formula, symmetry, functional, VLT (10 nm film) [%]
Sr₂Cu₂Sn₃, Cmcm, ML-DFT (r2SCAN), 23.4
VNiIrGa, I4̄m2, ML-DFT (r2SCAN), 14.0
Mg4Pt3Ga, I212121, ML-DFT (r2SCAN), 28.4
La2Zn2Co2PdPt, P2/m, ML-DFT (r2SCAN), 24.6
Zr₄IrGe, P4/mcc, ML-DFT (r2SCAN), 25.3
Hf₂Pd₁₂P₇, P6̄, ML-DFT (r2SCAN), 29.7
Sc3NbAl2Ge9Pd5, P-4m2, ML-DFT (r2SCAN), 19.1
ScTi₂AsP₂, P3̄1m, ML-DFT (r2SCAN), 29.0